Approximate values: calculated results with some random noise added.

Next is chalcopyrite CuAlTe2(110) deposited on hexagonal MoSe2(0001), where approximate r2SCAN+rVV10 with HSE06 band edges puts the hole barrier from CuAlTe2 into MoSe2 at about 0.56 eV.
System: SiC(110) [F-43m] deposited on NaCl-type LuN(100); functional: approximate r2SCAN+rVV10 with HSE06 band edges; hole barrier from SiC into LuN: -0.8 eV.
Question: For orthorhombic KO(010) deposited on rock-salt MgO(100), what is the hole barrier from KO into MgO in approximate r2SCAN+rVV10 with HSE06 band edges? Answer: about 1.41 eV.
Based on approximate r2SCAN+rVV10 with HSE06 band edges, the hole barrier from TaRuSb into Rb2P3 for F-43m TaRuSb(110) on Fmmm Rb2P3(111) is estimated at 0.50 eV.
Turning to Fd-3m Si(110) on Pn-3m SiC2N4(110), the approximate r2SCAN+rVV10 with HSE06 band edges hole barrier from Si into SiC2N4 amounts to 2.27 eV.
For the hole barrier from Bi2O2Se into ZnCl2 of I4/mmm Bi2O2Se(101) on Pna21 ZnCl2(010), approximate r2SCAN+rVV10 with HSE06 band edges yields 1.77 eV.
The hole barrier from Li2Te into BN obtained with approximate r2SCAN+rVV10 with HSE06 band edges for cubic Li2Te(110) deposited on cubic BN(110) is about 3.02 eV.
Our approximate r2SCAN+rVV10 with HSE06 band edges estimate of the hole barrier from Sr2SnS4 into ZrO2 for orthorhombic Sr2SnS4(100) deposited on tetragonal ZrO2(100) is about 1.49 eV.
We consider trigonal HfS2(0001) deposited on cubic AlSb(110), for which the approximate r2SCAN+rVV10 with HSE06 band edges hole barrier from HfS2 into AlSb is about -1.5 eV.
The value we adopt for the approximate r2SCAN+rVV10 with HSE06 band edges hole barrier from CdZnTe2 into Sc2S3 of tetragonal CdZnTe2(100) [zincblende (110)] deposited on orthorhombic Sc2S3(001) is about 1.2 eV.
The predicted hole barrier from Rb2S into Ba2ZnN2 for cubic Rb2S(111) deposited on tetragonal Ba2ZnN2(110), using approximate r2SCAN+rVV10 with HSE06 band edges, is about -1.5 eV.
For the hole barrier from GeTe into InSb for Fm-3m GeTe(100) on F-43m InSb(100), the approximate r2SCAN+rVV10 with HSE06 band edges value is about 0.49 eV.
Property: hole barrier from YOF into MnF2; system: rhombohedral YOF(0001) deposited on tetragonal MnF2(100); approximate r2SCAN+rVV10 with HSE06 band edges value: -0.71 eV.
The predicted hole barrier from Ba3TiS5 into MgGeAs2 for I4/mcm Ba3TiS5(001) on I-42d MgGeAs2(001), using approximate r2SCAN+rVV10 with HSE06 band edges, is -0.2 eV.
